Neural-network predictions for known or invented materials (not first-principles results)

Within ML-DFT-HSE06, Ge₁₀H₈MnN₆O₄S₂ [P1̄] is found to have an ion-clamped dielectric constant of 4.2.